LuYO2(O2) [Cm], substitutional Cl on the O site (ClO) by ML-DD-RSH-CAM (remark: further charges may be stable) => transition level above valence band (0/-1) 3.8 eV
Li2SiB3 [R-3m] by ML-TASK => estimated band gap 1.8 eV